Machine-learning estimates, not calculations

According to estimated r2SCAN+rVV10, SnS2(0001) on a GaP(110) substrate has a work of separation of 0.21 J/m².
According to estimated r2SCAN+rVV10, P-4m2 Ga2AsP(112) [zincblende (110)] on Fddd Ag2SO4(011) has a work of separation of 1.29 J/m².